At the ML-r²SCAN level, Mg3GeN [Pm-3m] shows a phonon zero-point energy E_ZP of 48.5 meV/atom.
According to ML-r²SCAN, CuAu2 [I-42d] has a phonon zero-point energy E_ZP of 19.2 meV/atom.
At the ML-r²SCAN level, hexagonal Dy2B4Pt6C7 [No. 189] shows a phonon zero-point energy E_ZP of 78 meV/atom.
According to ML-r²SCAN, monoclinic VLiO3 [No. 14] has a phonon zero-point energy E_ZP of 76 meV/atom.
According to ML-r2SCAN+rVV10, orthorhombic BiRb3Br6 [No. 62] has a phonon zero-point energy E_ZP of 14.5 meV/atom.
According to ML-r²SCAN, monoclinic VN [No. 12] has a phonon zero-point energy E_ZP of 75 meV/atom.
At the ML-r2SCAN+U level, trigonal Cu4CoCr2TiO8 [No. 164] shows a phonon zero-point energy E_ZP of 67.6 meV/atom.
At the ML-r2SCAN+rVV10 level, orthorhombic VSr3As3O [No. 62] shows a phonon zero-point energy E_ZP of 34.3 meV/atom.
According to ML-r²SCAN, PtRh2N6 [P312] has a phonon zero-point energy E_ZP of 90 meV/atom.
At the ML-r²SCAN level, tetragonal ScK2Si4O10F [No. 87] shows a phonon zero-point energy E_ZP of 86 meV/atom.
According to ML-r²SCAN, tetragonal Zn3BaO4 [No. 140] has a phonon zero-point energy E_ZP of 51.2 meV/atom.
According to ML-r²SCAN, triclinic Cd2S2O7 [No. 2] has a phonon zero-point energy E_ZP of 81 meV/atom.